Surrogate-model predictions

## SiC in F-43m, Ni migration by the interstitial mechanism, 3C, charge +2
ML-estimated HSE06 results
migration barrier: 2.88 eV